Surrogate-model predictions

| formula | case | functional | remark | result |
|---|---|---|---|---|
| 3C-CSi | boron–ruthenium complex (B_Si–Ru_Si) | ML-predicted HSE | - | pair binding energy for neutral defects (> 0 is attractive) 1.78 eV |
| monoclinic HfO2 | barium–iron complex (Ba_Hf–Fe_i) | estimated HSE | shallow levels aren't counted | (2-/-) charge transition level above the VBM 4.12 eV |